Surrogate-model predictions

tungstenite (S2W) (P63/mmc), Mo–Cu complex (Mo_W–Cu_W) by surrogate HSE06 (remark: shallow levels aren't counted) -> transition level ε(1−/2−) measured from the VBM 0.76 eV
bixbyite In2O3 (Ia-3), Y on In's site next to interstitial F by surrogate HSE06 (remark: shallow levels aren't counted) -> transition level ε(1+/0) measured from the VBM 0.16 eV
2H-MoS2 (P63/mmc), Li on Mo's site next to P on S's site by estimated HSE06 -> pair binding energy (Li_Mo^× + P_S′ + h⁺ ⇌ (Li_Mo–P_S)^×, > 0 is attractive) 1.43 eV
wurtzite AlN (P63mc), B–As complex (B_Al–As_N) by ML-HSE06 -> pair binding energy (neutral pair from neutral constituents, > 0 is attractive) 1.19 eV
m-HfO2, F–La complex (F_i–La_Hf) by estimated HSE06 (remark: shallow levels aren't counted) -> transition level ε(1+/0) measured from the VBM 0.41 eV
tetragonal OSn, interstitial Mo diffusion, +1 charge state by ML-estimated r2SCAN -> migration barrier 1.03 eV
alpha-Al2O3 (R-3c), Si on Al's site next to W on Al's site by surrogate HSE06 -> pair binding energy (Si_Al^• + W_Al′′ ⇌ (Si_Al–W_Al)′, > 0 is attractive) 1.57 eV
α-quartz GeO2, Be–Hf complex (Be_i–Hf_Ge) by ML-predicted HSE06 -> pair binding energy (neutral pair from neutral constituents, > 0 is attractive) 0.53 eV
orthorhombic F3Y, interstitial Cr diffusion, +3 charge state by ML-estimated r2SCAN -> migration barrier 1.85 eV
cubic SeZn, C–Al complex (C_Se–Al_Zn) by surrogate HSE06 -> pair binding energy (neutral pair from neutral constituents, > 0 is attractive) 2.69 eV
4H-CSi, Mg–vacancy pair moving on the Si sublattice, neutral by surrogate r2SCAN -> migration barrier 5.39 eV
zincblende GaP, Mn–Zr complex (Mn_i–Zr_Ga) by ML-predicted HSE06 -> pair binding energy (Zr_Ga^× + Mn_i^× ⇌ (Zr_Ga–Mn_i)^×, > 0 is attractive) 0.76 eV